Machine-learning estimates, not calculations

Compound; Theory; Remark; Interfacial work of separation [J/m²]
P63/mcm Zr5Si3(10-10) on Fm-3m Au(110); ML-estimated r2SCAN+rVV10; -; 3.75
PrCd(100)/FeRh(110) stack; ML-estimated r2SCAN+rVV10; -; 2.8
Ag3AsS4(010)/TlSbTe2(0001) stack; ML-estimated r2SCAN+rVV10; -; 0.32
CuInTe2(110)/CsBr(110) stack; ML-estimated r2SCAN+rVV10; -; 0.26
Bi3Se4(0001)/NiGe(001) stack; ML-estimated r2SCAN+rVV10; -; 1.23
Pm-3m HoTl(110) on Pca21 CoAsS(010); ML-estimated r2SCAN+rVV10; this method failed a lab check: work of separation; 2.05
P63/mmc Sm(0001) on Fm-3m Co2FeAl(111); ML-estimated r2SCAN+rVV10; -; 3.77
ZrAl3(101)/LaYO3(001) stack; ML-estimated r2SCAN+rVV10; this method failed a lab check: work of separation; 1.69
TaB(111)/Hf3Al3C5(0001) stack; ML-estimated r2SCAN+rVV10; -; 3.57
CrB4(100)/NdS2(010) stack; ML-estimated r2SCAN+rVV10; this method failed a lab check: work of separation; 2.56
TiC(100)/Ca4P2O(001) stack; ML-estimated r2SCAN+rVV10; this method failed a lab check: work of separation; 0.8
P4/mmm NbIr(110) on P63/mmc MnAs(10-10); ML-estimated r2SCAN+rVV10; -; 3.05